Calculated results with some random noise added

The Ti–C complex (Ti_{Hf}–C_{O}) in ferroelectric orthorhombic HfO₂ was studied in approximate HSE06 (remark: the host may rearrange around C_O–Ti_Hf(+4); the host may rearrange around C_O(+4)), where its binding energy (positive means attraction) for (C_{O}-Ti_{Hf})•••• from C_{O}•••• + Ti_{Hf}× equals 1.03 eV.